Surrogate-model predictions

When the Mn_In substitutional defect paired with the Li interstitial at nearest-neighbour distance in zinc-blende InP is calculated with ML-predicted HSE06, the binding energy (positive if they attract) (Fermi level at the valence band's top) is -0.06 eV. When Pd migration by the interstitial mechanism in La2O3 (P-3m1) (hexagonal, charge +2) is calculated with ML-r2SCAN, the migration barrier is 1.43 eV. We ran surrogate HSE06 on a complex of a sodium atom occupying a gallium site and substitutional silicon on the gallium sublattice in beta-Ga2O3 and found that its binding energy of the pair in charge state +1 is 0.48 eV. We ran ML-estimated HSE06 on Ca on Hf's site next to interstitial F in HfZrO4 (Pc) (an ordered alloy) and found that its energy lowering upon pairing, Ca_Hf(-2) + F_i(-1) → Ca_Hf–F_i(-3) is 0.24 eV.